Estimates from a network trained on simulations for real and hypothetical materials (not simulated directly):

With ML-r2SCAN meta-GGA, we obtain for a-SiO₂/a-HfO₂ (oxide layer: 50% Sc + 50% Ge) (remark: a learned potential made the glass; this method failed a lab check; the HfO2 is largely crystalline) a Vth shift of -0.084 V.
Calculations on the point defect Mg_{Cu} in AlCdCuTe₃ in Cm, #8 with ML-r²SCAN+rVV10 with HSE06 band edges (remark: further charges may be stable) yield a trap level Et − Ev (+1/0) of 1.49 eV.
Calculations on a-SiO₂/a-HfO₂ (oxide layer: 75% Ga + 25% La) with ML-r2SCAN meta-GGA (remark: a learned potential made the glass; this method failed a lab check; the HfO2 is largely crystalline) yield a Vth shift of -0.154 V.
Calculations on a TaCr₂ contact to InAs(001) with ML-r2SCAN meta-GGA yield a specific interface energy γi of 0.87 J m-2.
With ML-r²SCAN+rVV10 with HSE06 band edges, we obtain for Pb(001) bonded to SiO₂(110) (rutile structure) an n-type Schottky barrier of 2.83 eV.
With ML-r2SCAN meta-GGA, we obtain for a-SiO₂/a-HfO₂ (oxide layer: 75% P + 25% Al) (remark: a learned potential made the glass; this method failed a lab check; the HfO2 is largely crystalline) a Vth shift of -0.281 V.
With ML-r²SCAN+rVV10 with HSE06 band edges, we obtain for Au(001) bonded to SnO(001) (litharge type) an n-type Schottky barrier of -0.26 eV.
Calculations on Sc₃LaP₂N₂ (1 0 -1) in P2/c, #13 (from the bulk band edges) with ML-r2SCAN meta-GGA yield an ionisation energy of 3.77 eV.
With ML-r2SCAN meta-GGA, we obtain for Fe2VAl in P4/mmm an average linear thermal expansivity at T = 300 K of 7.2 10⁻⁶/K.
With ML-r²SCAN+rVV10, we obtain for TiC in P63/mmc a ΔHf of -0.85 eV atom⁻¹.
With ML-r2SCAN meta-GGA, we obtain for the (0 1 0) surface of dicalcium silicate (Ca₂SiO₄) in Pnma, #62 (from the bulk band edges) an ionisation energy of 5.53 eV.
With ML-r2SCAN meta-GGA, we obtain for Cd₃CaO₄ in Cmmm, #65 a conduction-band effective mass of 0.201 m₀.